At the ML-r2SCAN+U level, Ba$_{4}$CoRe$_{2}$O$_{12}$ (space group R$\bar{3}$m) shows an electron effective mass along the c axis of 5.7 m_e.
According to ML-r2SCAN+rVV10, KCeP$_{2}$S$_{7}$ (space group P2$_{1}$/c) has a net magnetic moment μ of 0.092 μ_B/atom.
According to ML-r2SCAN+U, BeNi$_{2}$(PO$_{4}$)$_{2}$ (space group P2$_{1}$/c) has a transverse contraction ratio of 0.256.
At the ML-r2SCAN+U level, NiGe2O5 (space group P1) shows a maximum local magnetic moment of 1.70 μ_B.
According to ML-r2SCAN meta-GGA, Mg$_{15}$In$_{4}$Al (space group P2/m) has an interband part of Im ε(ω) at a photon energy of 5 eV of 0.94.
According to ML-r2SCAN meta-GGA, Ca$_{3}$HfZrO$_{7}$ (space group P2$_{1}$) has a predicted direct band gap of 4.78 eV.
According to ML-r2SCAN meta-GGA, LiCu$_{2}$SbSe$_{4}$ (space group I$\bar{4}$2m) has a phonon cut-off frequency ν$_{max}$ of 340 cm-1.
According to ML-r2SCAN meta-GGA, Zr$_{2}$Co$_{3}$In$_{4}$ (space group P2$_{1}$/c) has a net magnetic moment μ of 0.001 μ_B/atom.
According to ML-r2SCAN+rVV10 and r2SCAN, Ag$_{3}$NbSe$_{3}$S (space group R3m) has a max. polar LO freq. of 385 cm-1.
According to ML-r2SCAN meta-GGA, ZrRe$_{3}$N$_{6}$ (space group R$\bar{3}$m) has an interconnect figure of merit ρλ of 27.8 ×10⁻¹⁶ Ω m².
According to ML-r2SCAN meta-GGA, ReCo$_{2}$Ir (space group Cmcm) has a min(E$_{non}$-FM) − E$_{FM}$ of -31 meV per magnetic atom.
According to ML-r2SCAN shifted to the HSE06 gap, YSc(BO$_{3}$)$_{2}$ (space group R$\bar{3}$) has a refractive index n (λ → ∞) of 1.77.